Machine-learning estimates, not calculations

| compound | space group | system | method | result |
|---|---|---|---|---|
| 2H-WS2 | P63/mmc | C on W's site next to Ni on W's site | ML-predicted hybrid DFT (HSE06) | binding energy (positive if they attract) (C_W(-1) + Ni_W(0) → C_W–Ni_W(-1)) 0.47 eV |
| 4H-SiC | P63mc | Cu on Si's site next to P on C's site | surrogate hybrid DFT (HSE06) | binding energy (positive if they attract) (Cu_Si(-2) + P_C(+1) → Cu_Si–P_C(-1)) 1.6 eV |
| Si2N2O | Cmc21 | interstitial Cr next to interstitial H | ML-estimated hybrid DFT (HSE06) | binding energy (positive if they attract) (Cr_i(+1) + H_i(-1) → Cr_i–H_i(0)) 2.09 eV |
| bixbyite In2O3 | - | Zn_{In}–N_{i} complex | ML-hybrid DFT (HSE06) | binding energy (positive if they attract) (Zn_In(-1) + N_i(+2) → Zn_In–N_i(+1)) 1.73 eV |
| zinc blende GaAs | - | As_{Ga}–Li_{i} complex | ML-estimated hybrid DFT (HSE06) | binding energy (positive if they attract) (As_Ga(0) + Li_i(+1) + 2 e⁻ → As_Ga–Li_i(-1)) 0.37 eV |
| ordered Hf0.5Zr0.5O2 | Pc | C_{O}–K_{Hf} complex, long-range-ordered alloy | ML-estimated hybrid DFT (HSE06) | binding energy (positive if they attract) (C_O(-2) + K_Hf(-3) → C_O–K_Hf(-5)) -1.58 eV |
| ZB InP | - | Be_{In}–Ge_{In} complex | ML-estimated hybrid DFT (HSE06) | binding energy (positive if they attract) (Be_In(-1) + Ge_In(+1) → Be_In–Ge_In(0)) 0.23 eV |
| wurtzite GaN | P63mc | As on Ga's site next to Ba on Ga's site | ML-hybrid DFT (HSE06) | binding energy (positive if they attract) (Fermi level at the valence band's top) 0.04 eV |